A fitted model's guesses for possibly hypothetical materials (not first-principles results):

ML-r2SCAN+rVV10 with HSE06 band edges predicts that a silver dopant on a cadmium site in Cd$_3$SSe$_2$ (Cc) (remark: further charges may be stable) has a trap level E$_t$ − E$_v$ (0/+) of 0.09 eV.

ML-DD-RSH-CAM gives a molybdenum dopant on a vanadium site in AgVO$_3$·H$_2$O (Pnma) (remark: further charges may be stable) a trap level E$_t$ − E$_v$ (0/+) of 2.88 eV.

ML-HSE06 predicts that antisite nitrogen on the indium sublattice in Al$_7$InN$_8$ (Cm) (remark: further charges may be stable) has a trap level E$_t$ − E$_v$ (0/+) of 2.28 eV.

ML-DD-RSH-CAM gives an arsenic dopant on a selenium site in K$_2$Se$_{22}$Zn$_{21}$ (P1) (remark: further charges may be stable) a trap level E$_t$ − E$_v$ (0/+) of 0.48 eV.

ML-r2SCAN with HSE06 band edges gives a sulfur dopant on a nitrogen site in pyrite-type N$_2$Si (remark: further charges may be stable) a trap level E$_t$ − E$_v$ (0/+) of 4.43 eV.

ML-DD-RSH-CAM predicts that O vacancy in Co5As3O12F (P63/m) (remark: further charges may be stable) has a trap level E$_t$ − E$_v$ (0/+) of 2.21 eV.

ML-HSE06 gives an oxygen vacancy defect in GeO$_3$Zr (P2$_1$/m) (remark: further charges may be stable) a trap level E$_t$ − E$_v$ (0/+) of 1.68 eV.

ML-HSE06 gives F on S's site in ScAgTeS (P21/c) (remark: further charges may be stable) a trap level E$_t$ − E$_v$ (0/+) of 1.12 eV.

ML-r2SCAN+rVV10 with HSE06 band edges gives a chromium dopant on a copper site in CuF$_6$Mn$_2$ (P$\bar{1}$) (remark: further charges may be stable) a trap level E$_t$ − E$_v$ (0/+) of 1.82 eV.

ML-HSE06 gives hydrogen in an interstitial position in AsIn (F$\bar{4}$3m) (remark: further charges may be stable) a trap level E$_t$ − E$_v$ (0/+) of 0.43 eV.

ML-r2SCAN predicts that an oxygen self-interstitial in CaHg$_8$O$_{16}$Zn$_7$ (C2/m) (remark: further charges may be stable) has a trap level E$_t$ − E$_v$ (0/+) of 0.62 eV.

ML-HSE06 gives an antimony dopant on a germanium site in GeO$_2$ (Pbcn) (remark: further charges may be stable) a trap level E$_t$ − E$_v$ (0/+) of 4.02 eV.